Approximate values from a learned model for materials that may not exist (not first-principles results):

| Compound | Symmetry | Theory | Result |
|---|---|---|---|
| Mg3Ti2Pd18 | Fd-3m | ML-r2SCAN | bulk over shear modulus 2.96 |
| orthorhombic LiTa3O8 | Pmma | ML-r2SCAN | net magnetic moment 0.000 μB/atom |
| triclinic La2In2Cu2NiAs2Rh5 | P1 | ML-r2SCAN | permittivity at 633 nm (ε2) 19.2 |
| orthorhombic HfMnSi2 | Pmc21 | ML-r2SCAN | daylight through a 10 nm film 22.7 % |